Machine-learning estimates, not calculations

Q: What does estimated r2SCAN+rVV10 give for P4/mbm Hf3Si2(110) on Pm-3m CuAu3(100)?
A: The ideal work of separation is 4.16 J/m^2.

Q: What does estimated r2SCAN+rVV10 give for the β-Mn-type Mo₃Al₂C(110)/cubic Ag₂O(110) interface (remark: this method failed a lab check: work of separation)?
A: The ideal work of separation is 3.97 J/m^2.

Q: What does estimated r2SCAN+rVV10 give for Ti(0001)/C49-type TiSi₂(111) (remark: this method has passed no lab check, and failed one on pairs that react)?
A: The ideal work of separation is 4.35 J/m^2.

Q: What does estimated r2SCAN+rVV10 give for the hexagonal Zn(0001)/cubic TiW(110) [bcc (110)] interface?
A: The ideal work of separation is 3.02 J/m^2.

Q: What does estimated r2SCAN+rVV10 give for the C15 LuIr₂(100)/cubic Co₂MnSi(111) interface?
A: The ideal work of separation is 4.28 J/m^2.

Task: estimate the estimated r2SCAN+rVV10 result for the rhombohedral Ni₃C(01-12)/cubic LaMg(110) interface.
Answer: ideal work of separation 3.52 J/m^2

Task: estimate the estimated r2SCAN+rVV10 result for the tetragonal Hf₂Ge(101)/tetragonal YB₄(110) interface.
Answer: ideal work of separation 3.54 J/m^2

Q: What does estimated r2SCAN+rVV10 give for the cubic PmPo(100)/monoclinic Ni₅Ge₃(100) interface?
A: The ideal work of separation is 2.18 J/m^2.